Formula & Symmetry & Functional & m* of holes parallel to the (001) plane [m_0] \\
\hline
tetragonal sodium nickel cobalt bromide NaNiCoBr₆ & P4₂nm, no. 102 & ML-r2SCAN+U & 2.39 \\
trigonal calcium magnesium titanium oxide Ca₃MgTi₂O₈ & P3̄m1, no. 164 & ML-r²SCAN & 3.9 \\